At the ML-DFT-r2SCAN level, Ba2Pd3ZnSi4 (P-4m2) shows an unscreened Drude plasma energy of 4.5 eV.
At the ML-r²SCAN+rVV10 with HSE06 band edges level, a film of Pt3Te4(0001) on MgPdF6(01-12) (remark: this method failed a lab check) shows a p-type Schottky barrier height of 3.6 eV.
At the ML-r²SCAN+U level, Mn2FeUO6 (P1) shows a phonon free energy at 200 K of 42 meV per atom.
According to ML-DFT-r2SCAN, YTiCu4GaAl (P4/mmm) has a T_vis of a 10 nm film of 33 %.
At the ML-DFT-r2SCAN level, Zn5Ni2Bi2I4O16 (Cm) (at 300 K) shows a phonon thermal diffusivity Dph of 0.8 mm²/s.
According to ML-r²SCAN+rVV10, LaNi2Au3Sb4 (#11) has an ε″ (interband, 0.75 eV) of 47.
According to ML-r²SCAN + SOC, KRbSc2F8 (#47) has a r2SCAN+SOC band gap of 6.6 eV.
At the ML-DFT-r2SCAN level, NbCu2 (I4/mmm) shows an elastic stiffness C13 of 140 GPa.